Predictions of a model fitted to DFT for known or invented materials (not first-principles results).

According to ML-r2SCAN meta-GGA, the (010) surface of BaPAuTa3 (space group C2/c) has a workfunction of 2.37 eV. According to ML-r2SCAN meta-GGA, the (001) surface of LaZnFe5 (space group P4/mmm, no. 123) has a workfunction of 2.80 eV. According to ML-r2SCAN meta-GGA, the (0001) surface of PrPdZn (space group P-62m, no. 189) has a workfunction of 3.14 eV. At the ML-r2SCAN meta-GGA level, the (001) surface of Ca3Rh8C6 (space group Fmmm, no. 69) shows a workfunction of 3.10 eV. According to ML-r2SCAN+rVV10, the (201) surface of Rh2Al2Bi (space group Pmma, no. 51) has a workfunction of 4.39 eV. At the ML-r2SCAN meta-GGA level, the (10-11) surface of La2VB6 (space group P6_3/mmc, no. 194) shows a workfunction of 2.80 eV. According to ML-r2SCAN meta-GGA, the (100) surface of MgCo2Ga2 (space group P4/mbm, no. 127) has a workfunction of 3.91 eV. According to ML-r2SCAN meta-GGA, the (100) surface of V3CrPd8Se12S4 (space group Pbam) has a workfunction of 5.42 eV.